{"compound": "Sn2NiGa", "space_group": "Imm2", "method": "ML-r2SCAN", "reflectance (dip in reflectance) [%]": 59.8}
{"compound": "potassium hexafluoroplatinate (K₂PtF₆)", "space_group": "P3̄m1", "method": "ML-r2SCAN", "strongest infrared line's intensity [km/mol]": 687}
{"compound": "Nb5Mn4Co", "space_group": "P4/mmm", "method": "ML-r2SCAN", "mean sound speed [km/s]": 3.73}
{"compound": "N₃Sn(BO₃)₄", "space_group": "R32", "method": "ML-r2SCAN", "gap slope with pressure [meV/GPa]": -16}
{"compound": "ordered CaTe₀.₂Se₀.₈", "space_group": "I4/m", "method": "ML-r2SCAN+rVV10", "hole mass (in the ab plane) [m_e]": 0.70}
{"compound": "SrLiP", "space_group": "P6₃/mmc", "method": "ML-r2SCAN+rVV10 and r2SCAN", "mean longitudinal polar phonon [meV]": 32.9}
{"compound": "PtAl₂₄As₇Se₄₈", "space_group": "P1", "method": "ML-r2SCAN+rVV10", "volume [Å³ per atom]": 25.1}
{"compound": "ordered Ba₁.₅Sr₀.₅CaCu", "space_group": "Fmm2", "method": "ML-r2SCAN", "interband ε2 (1.25 eV)": 21.2}